Estimates for ideal, clean interfaces

Formula; Functional; Remark; Result
Pm3̄m TbMg(100) grown on P6₃/mmc NiSb(101̄0); surrogate r2SCAN+rVV10; -; ideal work of separation (W_sep) 2.77 J m⁻²
P63/mmc Co(10-10) on Pc Ag2ZnSiS4(010); surrogate r2SCAN+rVV10; this method failed a lab check: work of separation; ideal work of separation (W_sep) 1.57 J m⁻²
Pm3̄m Ti₃AlC(110) grown on F4̄3m ZnSe(100); surrogate r2SCAN+rVV10; this method failed a lab check: work of separation; ideal work of separation (W_sep) 2.68 J m⁻²
P6/mmm HfB₂(0001) grown on Fd3̄m MgCu₂(111); surrogate r2SCAN+rVV10; -; ideal work of separation (W_sep) 4.09 J m⁻²
Pm-3m HoRh(100) on Immm V3B4(001); surrogate r2SCAN+rVV10; -; ideal work of separation (W_sep) 4.71 J m⁻²
Pm3̄n Nb₃Au(110) grown on Cmc2₁ Zn₂PN₃(100); surrogate r2SCAN+rVV10; this method failed a lab check: work of separation; ideal work of separation (W_sep) 2.89 J m⁻²
Pm-3n Mo3Ga(100) on C2/c BiVO4(010); surrogate r2SCAN+rVV10; this method failed a lab check: work of separation; ideal work of separation (W_sep) 1.95 J m⁻²
Cmcm BaPd(010) grown on Fd3̄m LaRu₂(110); surrogate r2SCAN+rVV10; -; ideal work of separation (W_sep) 1.72 J m⁻²
P6̄m2 ZrTe(101̄0) grown on Pm3̄m HfRu(110); surrogate r2SCAN+rVV10; -; ideal work of separation (W_sep) 1.85 J m⁻²
Fm3̄m ThP(100) grown on P4₁2₁2 Ti₅Si₄(001); surrogate r2SCAN+rVV10; -; ideal work of separation (W_sep) 2.01 J m⁻²
R3̄c Ti₂O₃(011̄2) grown on R3̄m PdCoO₂(0001); surrogate r2SCAN+rVV10; -; ideal work of separation (W_sep) 4.34 J m⁻²
P6₃/mmc Zn(101̄0) grown on P4₂/mnm IrO₂(101); surrogate r2SCAN+rVV10; -; ideal work of separation (W_sep) 2.19 J m⁻²
F4̄3m AlP(110) grown on Pnma SrSnO₃(001); surrogate r2SCAN+rVV10; -; ideal work of separation (W_sep) 2.15 J m⁻²
Fm3̄m Ag(100) grown on P6₃/mmc TaS₂(0001); surrogate r2SCAN+rVV10; -; ideal work of separation (W_sep) 1.38 J m⁻²
P6̄m2 WC(101̄1) grown on P2₁2₁2 Pd₇Se₄(110); surrogate r2SCAN+rVV10; -; ideal work of separation (W_sep) 3.36 J m⁻²
YAlO₃(010) (orthorhombic perovskite structure) covered by Ir(111); surrogate r2SCAN+rVV10; this method failed a lab check: a work of adhesion's change between two substrates; separation work 2.21 J m⁻²
I4₁/amd YSi₂(001) grown on R3̄m MgB₉N(0001); surrogate r2SCAN+rVV10; this method failed a lab check: work of separation; ideal work of separation (W_sep) 2.24 J m⁻²
P6̄m2 WC(112̄0) grown on P4₂/n Nb₃Si(110); surrogate r2SCAN+rVV10; -; ideal work of separation (W_sep) 5.56 J m⁻²
Pm3̄m YbIn(110) grown on P6₃/mmc Pm(0001); surrogate r2SCAN+rVV10; -; ideal work of separation (W_sep) 1.99 J m⁻²
P6₃/mcm Hf₅Al₃N(101̄0) grown on Pm3̄m PrHg(100); surrogate r2SCAN+rVV10; -; ideal work of separation (W_sep) 2.5 J m⁻²
Im3̄m Cr(110) grown on I4̄2d CuAlTe₂(110); surrogate r2SCAN+rVV10; this method failed a lab check: work of separation; ideal work of separation (W_sep) 2.02 J m⁻²
Fm-3m Pb(100) on R-3m Sr2NBr(10-14); surrogate r2SCAN+rVV10; this method failed a lab check: work of separation; ideal work of separation (W_sep) 0.68 J m⁻²
P-6m2 WC(10-11) on R-3m MoB2(10-14); surrogate r2SCAN+rVV10; -; ideal work of separation (W_sep) 4.97 J m⁻²
P3̄1c Ti₃O(0001) grown on Fm3̄m PbSe(111); surrogate r2SCAN+rVV10; this method failed a lab check: work of separation; ideal work of separation (W_sep) 2.8 J m⁻²
I4/mmm TiH2(101) on Pm-3m TaIr3(100); surrogate r2SCAN+rVV10; -; ideal work of separation (W_sep) 4.35 J m⁻²
I4/mcm Ta₂B(001) grown on P4/nmm SrHBr(001); surrogate r2SCAN+rVV10; this method failed a lab check: work of separation; ideal work of separation (W_sep) 0.56 J m⁻²
P6₃/mmc Mg(101̄0) grown on C2/c Y₂SiO₅(111̄); surrogate r2SCAN+rVV10; this method failed a lab check: work of separation; ideal work of separation (W_sep) 0.91 J m⁻²
Fm3̄m Pt(111) grown on Pbcn FeAl₃Si₂(110); surrogate r2SCAN+rVV10; -; ideal work of separation (W_sep) 4.56 J m⁻²
Y-terminated YB₂(112̄1) (aluminium diboride structure) covered by La(111); surrogate r2SCAN+rVV10; this method has passed no lab check, and failed one on pairs that react; separation work 1.83 J m⁻²
I4/mmm In(110) grown on P4/nmm LaOF(001); surrogate r2SCAN+rVV10; this method failed a lab check: work of separation; ideal work of separation (W_sep) 0.46 J m⁻²
P6₃/mmc Mg(101̄1) grown on P6₃/mmc Co(0001); surrogate r2SCAN+rVV10; -; ideal work of separation (W_sep) 2.69 J m⁻²
Fd3̄m ScNi₂(111) grown on I4̄2d CdSiAs₂(110); surrogate r2SCAN+rVV10; this method failed a lab check: work of separation; ideal work of separation (W_sep) 2.46 J m⁻²